- ScAgBaSe3 [Cmcm], 300 K: ML-r2SCAN+rVV10 heat capacity weighted anharmonic linewidth percent of frequency 3.80
- Ga7In12Mg [R-3]: ML-r²SCAN reflectance (550 nm) 85.3 %
- NiMn3Pb2P6O24 [P1]: ML-r2SCAN+U shifted to the HSE06 gap onset of direct absorption at 1 per μm 2.15 eV
- Te4H12N2O8P2Zn2 [P-1]: ML-r2SCAN+rVV10 shifted to the HSE06 gap birefringence at long wavelengths 0.176
- VPd6Rh [P3]: ML-r²SCAN Poisson ratio 0.349
- Ta3MoO9 [P-1]: ML-r²SCAN vibrational free energy (200 K) 59.7 meV/atom
- Fm-3m Cu(100) on Pca21 Bi2MoO6(100): ML-r2SCAN+rVV10 interface dipole -0.21 eV
- Zn5Al5Ca10Cl18F27 [Pnma]: ML-r2SCAN shifted to the HSE06 gap direct absorption at 589 nm 0.0 per μm
- PtIrCa2 [Amm2]: ML-r²SCAN interband ε2 (1 eV) 11.9
- CaCr2S7 [P21]: ML-r²SCAN refractive index 2.64
- Ti (0001) on Li-ended LiAlO2 (101): ML-r2SCAN+rVV10 spacing 1.48 Å
- BaB2O4 (11-20) (R3c)/AlN (11-20) (P6_3mc) interface: ML-r2SCAN+rVV10 with HSE06 band edges conduction offset (film less substrate) -0.89 eV
- ordered Y2Te2.5S0.5 [P4/mmm]: ML-r2SCAN+rVV10 widest phonon gap 11 cm-1
- Ga2Rh3Ti [Cmme]: ML-r²SCAN resistivity times mean free path along best axis 9.5 ×10⁻¹⁶ Ω m²
- SnCdSbAs [Cc]: ML-r²SCAN Young's modulus 59 GPa
- ScLaSr2O5 [P2_1]: ML-r²SCAN Debye temperature 400 K
- Ca2B2O5 [P212121]: ML-r²SCAN mean longitudinal polar phonon 65.9 meV
- P21/m NbSe3(001) on P-4m2 CdZnTe2(100) [zincblende (110)]: ML-r2SCAN+rVV10 with HSE06 band edges (remark: this method failed a lab check) hole barrier 0.41 eV
- RuMnIn [Imma]: ML-r²SCAN log moment slope with log volume 0.68
- MgNd2BaO5 [Immm], 300 K: ML-r2SCAN+U lattice thermal conductivity in 100 nm grains 2.19 W/(m K)
- PaLaBa2O6(02-21) surface [R3m]: ML-r²SCAN filled surface states above valence top 0.336 eV
- Li2PoC [P6_3/mmc]: ML-r²SCAN elastic constant (C13) 3 GPa
- SnI2Se3S3 [R3]: ML-r2SCAN+rVV10 vibrational free energy (50 K) 26.1 meV/atom
- Ni2PbSiO6 [R3]: ML-r2SCAN+U distance to the next conduction band of its spin 2.21 eV